Estimates, from a fitted model

Columns: ML-estimated direct gap [eV]; ML-estimated shear modulus [gigapascals]; ML-estimated thermal expansion coefficient [10⁻⁶/K]; ML-estimated high-frequency relative permittivity; ML-estimated fundamental band gap [eV]
Y2Te3 (yttrium sesquitelluride) = 0.96 22.4 12 8.9 1.15
Mg3PbS4 = 2.74 40.1 16 7.1 2.45
BaErRbS3 = 3.70 25.9 16 4.47 3.64
SiC6Se10 = 2.42 5.3 23 5.2 2.33
Ag13Ge3PS16 = 2.06 14.4 12 6.3 1.87
Ca1.96Zn0.04Si = 1.02 24.0 17 13.3 1.34
EuMn3Bi8Te16 = 0.24 18.4 15 25.5 0.23
HfCl0.155Br2.945 (P63/mcm) = 0.97 9.1 26 7.5 1.12